Surrogate-model predictions

When the Al(001)/baddeleyite-structured ZrO2(−111) interface is calculated with ML-estimated r²SCAN+rVV10 (remark: this method failed a lab check: a work of adhesion's change between two substrates), the work of separation is 1.26 J m⁻².